Estimates, from a fitted model

For each compound: ML-estimated electron work function [electron volts]; ML-estimated hardness [GPa]; ML-estimated incompressibility [gigapascals]; ML-estimated atomic volume [Å³]
Fe6Y = 3.81 4.87 110 14.14
F6LiNa2Sn (Fm-3m) = 4.64 2.82 42 12.81
Ga2BiPb2I13 = 5.04 0.72 13 41.5
GePbS2 (Pnma) = 4.70 0.95 40 23.4
RbGeH3 = 3.58 1.19 10 18.35
La0.7Ho0.3B5.86 (Pm-3m) = 2.93 23.1 170 10.14
AgGe4Sc4Y = 3.60 6.1 90 19.72
P0.99Sb0.01 = 4.27 3.92 26 19.92